These calculated values have been blurred a little, so none is exact.

We report the approximate r²SCAN relative energy (Si site in bulk-like Si0.25Ge0.75 vs. main interface site) for Sb_Ge or Sb_Si at the Ge/Si0.25Ge0.75(001) heterointerface (1.59×10¹⁴/cm²) (remark: the alloy is an ordered stand-in) as 0.0 eV.
Based on approximate r²SCAN, the energy for Si-site substitution in the third atomic layer of Si with respect to the main interfacial site for Se in place of Ge or Si at the interface of Ge on Si(111) (1.95×10¹⁴ per cm²) is estimated at 0.05 eV.
For As_N at the AlN/GaN(0001) interface (2.85×10¹⁴/cm²), approximate HSE06 gives the relative energy (N site in bulk-like AlN vs. main interface site) as 1.4 eV.
Turning to Pb_Ge or Pb_Si at the Si0.5Ge0.5/Si(110) interface (1.19×10¹⁴/cm²) (remark: the alloy is an ordered stand-in), the approximate HSE06 energy change on moving the impurity from the main interface site to a substitutional site in the first silicon atomic layer amounts to -0.01 eV.
The entry for Ga in place of Ge or Si at the interface of Si0.5Ge0.5 on Ge(001) (1.55×10¹⁴ per cm²) (remark: the alloy is an ordered stand-in) records the approximate r²SCAN energy change on moving the impurity from the main interface site to a substitutional site in the first germanium atomic layer as about 0.07 eV.
For S substituting for Ge or Si at the interface between Si0.5Ge0.5 and the Ge(001) substrate (1.55×10¹⁴/cm²) (remark: the alloy is an ordered stand-in), approximate r²SCAN gives the energy for Ge-site substitution in the third atomic layer of Ge with respect to the main interfacial site as 0.26 eV.
Checked the approximate r²SCAN energy for Si-site substitution in the second Si0.5Ge0.5 atomic layer with respect to the main interfacial site for Be_Ge or Be_Si at the Si0.5Ge0.5/Si(111) interface (1.95×10¹⁴/cm²) (remark: the alloy is an ordered stand-in) and got -0.06 eV.
The energy difference ΔE (substitutional site in the 2nd Ge atomic plane minus main interfacial site) that approximate r²SCAN assigns to the GaAs/Ge(110) heterojunction with B replacing an interfacial Ge atom (1.46×10¹⁴/cm²) is -0.01 eV.
Note that the approximate r²SCAN relative energy (Si site in bulk-like Si0.25Ge0.75 vs. main interface site) for Zn in place of Ge or Si at the interface of Ge on Si0.25Ge0.75(001) (1.59×10¹⁴ per cm²) (remark: the alloy is an ordered stand-in) is about 0.18 eV.
Next is Cu as an interstitial at the interface of In0.25Ga0.75N on GaN(0001) (2.85×10¹⁴ per cm²), where approximate HSE06 puts the energy of the interstitial configuration in the interior of the In0.25Ga0.75N layer, measured from the primary interface site at -0.02 eV.
In the case of Al in place of Ge at the interface of GaAs on Ge(110) (1.46×10¹⁴ per cm²), the energy difference ΔE (substitutional site in the 2nd Ge atomic plane minus main interfacial site) from approximate r²SCAN is about 0.20 eV.
